Estimated by a model fitted to DFT

formula & space group & system & functional & remark & result \\
\hline
quartz (SiO$_{2}$) & No. 154 & N$_{i}$–O$_{i}$ center & ML-predicted hybrid DFT (HSE06) & shallow levels aren't counted & trap depth E$_{c}$ − E$_{t}$ (+/0) 5.5 eV \\
β-Si$_{3}$N$_{4}$ & - & Hf$_{Si}$–Sn$_{Si}$ center & surrogate hybrid DFT (HSE06) & shallow levels aren't counted & trap depth E$_{c}$ − E$_{t}$ (0/2−) 1.79 eV \\